In place of calculations or measurements, all entries below give a machine-learned model's estimate of what the named method would yield. Some random noise has been added.

For Sn on a host lattice site at the junction of Re and Ge(001) (remark: an idealized interface), the segregation energy (dopant energy at the best interface site minus that inside the semiconductor) at the ML-predicted r2SCAN level of theory is -0.1 eV.
For a system consisting of the Bi-on-Si substitution located at the Si(001)/BaSi6 boundary (remark: an idealized interface), the ML-predicted r2SCAN segregation energy per atom (most stable interface position minus a position inside the semiconductor) is -1.7 eV.
For a system consisting of Si (Fd-3m) containing an extra Pd atom between lattice sites attached to the P3V cluster, the ML-predicted HSE06 interstitial trapping energy (energy before capture minus energy after, neutral charge states throughout) is about 3.5 eV.
Within the ML-predicted HSE06 approximation, the neutral-state binding energy for Ge containing the H interstitial and the Li_i defect as nearest neighbours takes the value 0.6 eV.
Q: What is the ML-predicted HSE06 attachment energy (one extra neutral interstitial joining a neutral cluster, positive if bound) for the defect in germanium made by adding interstitial Fe to the vacancy-dopant cluster Sb4V? A: 2.07 eV.
Question: For interstitial O immediately neighbouring one F atom in an interstitial position in germanium, what is the binding energy (neutral pair relative to its separate neutral parts, positive if bound) in ML-predicted HSE06? Answer: about 0.80 eV.
For the segregation energy of a single Ta interstitial at the Mo3Ga/Si(001) interface (remark: an idealized interface), ML-predicted r2SCAN yields about -3.3 eV.
Next is the Au(111)/SrO-ended SrTiO3(001) (cubic perovskite structure) interface with an amount of B equivalent to 0.17 ML (remark: not checked against measurements), where ML-predicted r2SCAN puts the work of adhesion (energy per area to part the interface into relaxed surfaces, leaving the impurity where the energy is lower) at 1.1 J/m².
For Pb(001) bonded to lithium niobate-type LiNbO3(11-20) with a sheet density of 8.6e14 H atoms per cm² in between (remark: not checked against measurements), the relaxed film-substrate work of separation expected from ML-predicted r2SCAN is 0.17 J/m².
ML-predicted r2SCAN+rVV10 predicts the relaxed interfacial work of separation for SrSnO3(001) (orthorhombic perovskite structure) coated with Pd(111), with 8.7e14 F atoms per square centimetre at the boundary (remark: this method failed a lab check: a work of adhesion's change between two substrates) to be about 2.3 J/m².
If ML-predicted HSE06 is used for the 1NN complex of Hf at a site normally held by Zr with an extra Ti atom between lattice sites in zircon, ZrSiO4 (remark: all defects neutral), the resulting binding energy is 0.9 eV.
In the case of the CoAl(110)/Mo-ended Mo3Si(001) (A15 structure) stack with a sheet density of 1.3e15 F atoms per cm² between the layers (remark: not checked against measurements), the interfacial work of separation from ML-predicted r2SCAN is 0.76 J/m2.
ML-predicted HSE06 puts the defect-defect binding energy for SiGe (F-43m) with one Au atom in place of a host Si atom sitting right next to one Ag atom in an interstitial position (remark: all defects neutral) at 1.5 eV.
According to ML-predicted r2SCAN, the relaxed separation work for Ir(001) on Ni2Si(210) (Co2Si structure) with 1.1e15 Mn atoms per square centimetre where the two meet (remark: not checked against measurements) equals 4.1 J/m².
Going by ML-predicted r2SCAN, the bulk-to-interface segregation energy for the B_i defect at the buried interface of TaNi2Ga-covered Si(110) (remark: an idealized interface) should be about -3.1 eV.
